Rb<sub>2</sub>HgF<sub>4</sub> (space group Cmce, orthorhombic), (401) surface plane; ML-r2SCAN+U+rVV10; specific surface energy: 0.35 J/m2
Lu2Mo3O12 (space group Pbcn), (111) surface; ML-DFT-r2SCAN; specific surface energy: 0.58 J/m2
PdSe2 (space group Pa-3), (100) surface; ML-r2SCAN+rVV10; specific surface energy: 0.46 J/m2
Si2C12O (space group P4bm), (100) surface; ML-r2SCAN+rVV10; specific surface energy: 1.99 J/m2
LiHgGa3Bi4 (space group P-43m), (110) surface; ML-r2SCAN+rVV10; specific surface energy: 0.46 J/m2
LiZn<sub>2</sub>AlTe<sub>4</sub> (space group I-42m, tetragonal), (101) surface plane; ML-r2SCAN+rVV10; specific surface energy: 0.50 J/m2
In<sub>2</sub>S (space group P-3m1, trigonal), (10-10) surface plane; ML-DFT-r2SCAN; specific surface energy: 0.24 J/m2
CuTiO<sub>3</sub> (space group Cm, monoclinic), (001) surface plane; ML-DFT-r2SCAN; specific surface energy: 0.81 J/m2
MgGeN2 (space group P-6), (0001) surface; ML-r2SCAN+rVV10; specific surface energy: 2.01 J/m2
La<sub>4</sub>IrIn<sub>2</sub> (space group C2/m, monoclinic), (111) surface plane; ML-DFT-r2SCAN; specific surface energy: 0.75 J/m2
Ca2Al3Ge (space group P-6m2), (20-23) surface; ML-r2SCAN+rVV10; specific surface energy: 0.97 J/m2
Ca3PtAl8O16 (space group Cm), (010) surface; ML-DFT-r2SCAN; specific surface energy: 1.64 J/m2
C<sub>36</sub>H<sub>38</sub> (space group P-1, triclinic), (10-1) surface plane; ML-DFT-r2SCAN; specific surface energy: 0.03 J/m2
NbNi4Al (space group C2/m), (201) surface; ML-DFT-r2SCAN; specific surface energy: 2.35 J/m2
Rb<sub>4</sub>Tl<sub>4</sub>Zn<sub>3</sub>CdS<sub>12</sub> (space group P-1, triclinic), (001) surface plane; ML-r2SCAN+rVV10; specific surface energy: 0.34 J/m2
Gd<sub>4</sub>IrTe<sub>3</sub> (space group R-3m, rhombohedral), (0001) surface plane; ML-r2SCAN+rVV10; specific surface energy: 0.91 J/m2
LaI<sub>2</sub>Cu (space group I4/mmm, tetragonal), (213) surface plane; ML-DFT-r2SCAN; specific surface energy: 0.19 J/m2
MgCuIrO<sub>4</sub> (space group P4<sub>1</sub>22, tetragonal), (001) surface plane; ML-DFT-r2SCAN; specific surface energy: 1.28 J/m2
KCaP<sub>3</sub>O<sub>9</sub> (space group Pnma, orthorhombic), (111) surface plane; ML-DFT-r2SCAN; specific surface energy: 0.57 J/m2
LaPdPtGa (space group P-3m1, trigonal), (0001) surface plane; ML-DFT-PBEsol; specific surface energy: 1.20 J/m2
Pr<sub>2</sub>SbO<sub>2</sub> (space group I4/mmm, tetragonal), (116) surface plane; ML-DFT-r2SCAN; specific surface energy: 0.83 J/m2
GaBr<sub>2</sub> (space group Pnna, orthorhombic), (101) surface plane; ML-r2SCAN+rVV10; specific surface energy: 0.15 J/m2
Rb<sub>4</sub>TeO<sub>5</sub> (space group P4<sub>2</sub>/mnm, tetragonal), (111) surface plane; ML-DFT-r2SCAN; specific surface energy: 0.36 J/m2
LiMnO4 (space group Cmcm), (101) surface; ML-DFT-r2SCAN; specific surface energy: 0.24 J/m2